Estimates, from a fitted model

The ML-estimated band-gap energy of Ba₂Sr₂N₂O (No. 139) is roughly 0.68 eV.
The ML-estimated band-gap energy of NdYAsS₂ is roughly 1.0 eV.
The ML-estimated band-gap energy of In2NaAgS4 (I-42d) is roughly 2.0 eV.
The ML-estimated band-gap energy of Fe₂Bi₃Se₇I is roughly 0.59 eV.
The ML-estimated band-gap energy of Y₂GaN₃ is roughly 2.8 eV.
The ML-estimated band-gap energy of HgAl₂Te₄ is roughly 1.8 eV.
The ML-estimated band-gap energy of SmGa₂Ge₄Ir₄ is roughly 0.05 eV.
The ML-estimated band-gap energy of K10GdTa3S14 is roughly 2.9 eV.
The ML-estimated band-gap energy of LiNb2ReO9 is roughly 2.8 eV.
The ML-estimated band-gap energy of Nd0.06Ho0.94VO4 is roughly 3.7 eV.
The ML-estimated band-gap energy of Ag₂NiGeS₄ is roughly 1.7 eV.
The ML-estimated band-gap energy of AgMg₂InS₄ is roughly 2.8 eV.
The ML-estimated band-gap energy of Cs₃TeBr is roughly 3.9 eV.
The ML-estimated band-gap energy of Sr₂CeTaO₆ is roughly 1.6 eV.
The ML-estimated band-gap energy of BaMgSeF is roughly 2.2 eV.
The ML-estimated band-gap energy of LiLuAs₂O₆ is roughly 6.0 eV.